At the ML-r²SCAN level, Li2CaO2 in Cm shows a cohesive energy of 4.57 eV/atom. According to ML-r²SCAN, Ba4CuZn3 in Pmm2 has an interband ε2 (1.25 eV) of 23.0.